Compound & Symmetry & Theory & ε$_s$ \\
\hline
LaAg2ScO2S2 & P4mm & ML-r²SCAN & 35.5 \\
Ir$_4$Bi$_4$O$_{11}$S & P1 & ML-r2SCAN+D4 & 28.4 \\
ZnAlSiP3 & Cm & ML-r2SCAN and r2SCAN+rVV10 & 10.5 \\
magnesium manganese hafnium oxide MgMnHf$_2$O$_6$ & R3 & ML-r2SCAN+U and HSE06 & 15.2 \\
CsSbO$_5$H$_4$ & P$\bar{1}$ & ML-r2SCANh & 6.18 \\
RbTiP2Te7 & C2 & ML-r2SCAN+rVV10 and HSE06 & 16.1 \\
CoSO4 & Pmn21 & ML-r2SCAN+U and HSE06 & 7.2 \\
barium aluminum oxide BaAl$_2$O$_4$ & Pmmn & ML-r2SCAN+U and HSE06 & 12.0 \\
neodymium indium oxide Nd$_3$InO$_6$ & R$\bar{3}$ & ML-r²SCAN & 12.9 \\
PoTe$_{15}$O$_{48}$ & R$\bar{3}$ & ML-r²SCAN & 14.8 \\
strontium tungsten oxide SrWO$_4$ & I4$_1$/a & ML-r²SCAN & 8.9 \\
gadolinium dysprosium oxide GdDy$_3$O$_6$ & P$\bar{1}$ & ML-r²SCAN & 14.6 \\
sodium magnesium fluoride Na$_2$MgF$_4$ & Fd$\bar{3}$m & ML-r²SCAN & 4.62 \\
Li$_2$GaSiBi$_2$Se$_3$O$_4$ & P$\bar{1}$ & ML-r2SCAN and PBEsol+U & 22.3 \\
Ba$_2$SrTe$_7$Pb$_4$ & P$\bar{1}$ & ML-r2SCAN and r2SCAN+rVV10 & 44.1 \\
cubic MgNaF$_3$ & - & ML-r²SCAN & 13.6 \\
strontium nickel fluoride Sr$_2$NiF$_8$ & C2/m & ML-r2SCAN+U and HSE06 & 6.6 \\
magnesium zinc oxide MgZn$_9$O$_{10}$ & P$\bar{1}$ & ML-r2SCAN+U, with HSE06's ε∞ & 9.0 \\
AgBa$_5$H$_3$O$_2$P$_4$·2H$_2$O & P1 & ML-r2SCAN and r2SCAN+rVV10 & 12.3 \\
ZrO$_7$N$_2$ & Pna2$_1$ & ML-r2SCAN and r2SCAN+rVV10 & 7.0 \\
NiCl2 & P42/mnm & ML-r2SCAN0 & 5.57 \\
ZrPb$_2$GeO$_6$ & R3m & ML-r2SCANh & 85 \\
CaTeO$_4$ & C2/c & ML-r2SCANh & 10.6 \\
Cs$_5$As$_2$Cl$_2$ & Cmce & ML-r2SCAN and r2SCAN+rVV10 & 8.4 \\